Calculated results with some random noise added

{"formula": "monoclinic HfO2", "case": "defect pair of Sr substituting for Hf and Zr substituting for Hf", "xc": "approximate HSE06", "remark": "the host may rearrange around Sr_Hf–Zr_Hf(+2); the host may rearrange around Sr_Hf(+2)", "E_bind for (Sr_Hf–Zr_Hf) (q = +2) formed from Sr_Hf (q = +2) + Zr_Hf (q = 0) (isolated defects minus complex) [eV]": -0.45}
{"formula": "4H-CSi", "case": "defect pair of Mg substituting for Si and vanadium substituting for Si", "xc": "approximate HSE06", "(0/-1) charge transition level above the VBM [eV]": 0.52}
{"formula": "wurtzite AlN", "sg": "P63mc", "case": "defect pair of Ge substituting for Al and a H interstitial defect", "xc": "approximate HSE06", "E_bind for (Ge_Al–H_i) (q = 0) formed from Ge_Al (q = +1) + H_i (q = -1) (isolated defects minus complex) [eV]": 0.54}
{"formula": "diamond cubic Si", "case": "defect pair of a substitutional Sb dopant and a monovacancy", "xc": "approximate HSE06", "(0/-1) charge transition level above the VBM [eV]": 0.99}
{"formula": "wurtzite GaN", "case": "defect pair of Mn substituting for Ga and P substituting for N", "xc": "approximate HSE06", "E_bind for Fermi energy at the valence band edge (isolated defects minus complex) [eV]": 0.93}
{"formula": "HfZrO4", "sg": "Pc", "case": "Al on Hf's site next to Y on Hf's site, an ordered alloy", "xc": "approximate HSE06", "E_bind for Fermi energy at the conduction band edge (isolated defects minus complex) [eV]": -0.16}
{"formula": "diamond (C)", "case": "defect pair of a substitutional Be dopant and a substitutional S dopant", "xc": "approximate HSE06", "E_bind for Fermi energy at mid-gap (isolated defects minus complex) [eV]": 6.02}
{"formula": "alpha-Al2O3", "case": "defect pair of Cl substituting for O and N substituting for O", "xc": "approximate HSE06", "remark": "Cl_O–N_O(+4) may not be converged; the host may rearrange around Cl_O–N_O(+4)", "(+4/+2) charge transition level above the VBM [eV]": 0.71}
{"formula": "anatase O2Ti", "sg": "I41/amd", "case": "defect pair of Al substituting for Ti and Mg substituting for Ti", "xc": "approximate HSE06", "remark": "the host may rearrange around Al_Ti–Mg_Ti(0)", "(0/-3) charge transition level above the VBM [eV]": 1.41}
{"formula": "ZB AsGa", "case": "defect pair of Se substituting for As and a H interstitial defect", "xc": "approximate HSE06", "E_bind for Fermi energy at the conduction band edge (isolated defects minus complex) [eV]": 0.6}
{"formula": "zinc-blende GeSi", "case": "defect pair of Ga substituting for Si and Sb substituting for Si, modeled as an ordered alloy", "xc": "approximate HSE06", "E_bind for Fermi energy at the valence band edge (isolated defects minus complex) [eV]": 0.23}
{"formula": "periclase (MgO)", "case": "defect pair of Ga substituting for Mg and N substituting for O", "xc": "approximate HSE06", "E_bind for (Ga_Mg–N_O) (q = -2) formed from Ga_Mg (q = -1) + N_O (q = -1) (isolated defects minus complex) [eV]": -0.33}
{"formula": "bulk 2H-Se2W", "case": "Li hopping between interstitial positions, singly positive", "xc": "approximate r2SCAN", "migration barrier in the (0 0 1) plane [eV]": 0.54}
{"formula": "low quartz (O2Si)", "case": "defect pair of Hf substituting for Si and a vacant Si site", "xc": "approximate HSE06", "remark": "a lower state of Hf_Si–v_Si(+1) may be missing; Hf_Si–v_Si can rearrange into a lower defect", "(+1/0) charge transition level above the VBM [eV]": 0.78}
{"formula": "sinoite (N2OSi2)", "case": "defect pair of P substituting for Si and P substituting for Si", "xc": "approximate HSE06", "(0/-2) charge transition level below the CBM [eV]": 1.1}
{"formula": "hexagonal La2O3", "sg": "P-3m1", "case": "defect pair of a vacant O site and a vacant O site", "xc": "approximate HSE06", "E_bind for (Va_O–Va_O) (q = -2) formed from Va_O (q = -2) + Va_O (q = 0) (isolated defects minus complex) [eV]": 0.01}
{"formula": "baddeleyite (O2Zr)", "case": "defect pair of Si substituting for Zr and an O interstitial", "xc": "approximate HSE06", "remark": "the host may rearrange around Si_Zr–O_i(+2)", "E_bind for Fermi level at the host's own trapped hole's level (isolated defects minus complex) [eV]": 0.03}
{"formula": "HfO4Si", "sg": "I41/amd", "case": "defect pair of B substituting for Si and P substituting for Si", "xc": "approximate HSE06", "E_bind for Fermi energy at mid-gap (isolated defects minus complex) [eV]": -0.07}
{"formula": "2H-MoS2", "sg": "P63/mmc", "case": "defect pair of Se substituting for S and a vacant S site", "xc": "approximate HSE06", "E_bind for (Se_S–Va_S) (q = 0) formed from Se_S (q = 0) + Va_S (q = 0) (isolated defects minus complex) [eV]": -0.21}